Estimated by a model fitted to DFT

MgO (Fm-3m), pair made of substitutional C on the O site and substitutional Fe on the Mg site by ML-estimated HSE06 => complex binding energy (C(O)²⁺ + Fe(Mg)⁺ -> (C(O)-Fe(Mg))³⁺, positive means attraction) 0.55 eV
bixbyite In₂O₃ (Ia-3), pair made of an interstitial C atom and an interstitial Li atom by surrogate HSE06 => complex binding energy (Cᵢ⁰ + Liᵢ⁺ -> (Cᵢ-Liᵢ)⁺, positive means attraction) 0.46 eV
h-BN (P6₃/mmc), pair made of substitutional Se on the N site and the B self-interstitial by ML-HSE06 => complex binding energy (Se(N)⁰ + Bᵢ⁻ -> (Se(N)-Bᵢ)⁻, positive means attraction) 3.51 eV
diamond-cubic Ge (Fd-3m), N on Ge's site next to Sr on Ge's site by ML-estimated HSE06 => complex binding energy (neutral defects, positive means attraction) 2.21 eV
monoclinic HfO₂ (P2₁/c), pair made of substitutional N on the O site and substitutional Sc on the Hf site by ML-predicted HSE06 (remark: shallow levels aren't counted) => (4+/3+) defect level above the top of the valence band 0.75 eV
α-quartz SiO₂, pair made of substitutional Hf on the Si site and substitutional Na on the Si site by surrogate HSE06 (remark: shallow levels aren't counted) => (0/-) defect level above the top of the valence band 1.79 eV
CuAu-I ordered In₀.₅Ga₀.₅As (P-4m2), pair made of an interstitial Co atom and the In self-interstitial, long-range-ordered alloy by ML-predicted HSE06 => complex binding energy (Coᵢ⁺ + Inᵢ⁺ + e⁻ -> (Coᵢ-Inᵢ)⁺, positive means attraction) 0.09 eV
wurtzite AlN (P63mc), Sc on Al's site next to Ta on Al's site by estimated HSE06 => complex binding energy (neutral defects, positive means attraction) 0.42 eV
monoclinic ZrO2 (P21/c), Al on Zr's site next to Te on O's site by estimated HSE06 => complex binding energy (Al(Zr)⁻ + Te(O)⁴⁺ -> (Al(Zr)-Te(O))³⁺, positive means attraction) 3.31 eV
zinc-blende ZnTe (F-43m), P diffusing interstitially, charge state -1 by ML-HSE06 => migration barrier 0.76 eV
wurtzite GaN (P63mc), Y on Ga's site next to interstitial N by estimated HSE06 => complex binding energy (Y(Ga)⁰ + Nᵢ⁰ -> (Y(Ga)-Nᵢ)⁰, positive means attraction) 0.32 eV
HfZrO4 (Pc), Ca on Hf's site next to Mg on Hf's site, an ordered alloy by ML-estimated HSE06 => complex binding energy (Fermi energy at the conduction band edge, positive means attraction) -0.54 eV